Output of a DFT surrogate for possibly hypothetical materials.

Na2BaO2 (I-42d), Ce on Na's site
functional: ML-HSE06
remark: further charges may be stable
transition level above valence band (0/-1): 3.85 eV

Ag3AsSeO3 (R3c), As and O on each other's sites, charge: 0
functional: ML-r²SCAN
energy to exchange two nearby atoms: 3.27 eV

Pt3GeSe5 (No. 2)
functional: ML-r²SCAN+rVV10, from the Fermi surface
mean plasma frequency: 2.10 eV

PdSn4 on a CdTe (110) substrate
functional: ML-r²SCAN with HSE06 band edges
remark: this method failed a lab check
electron barrier: 0.31 eV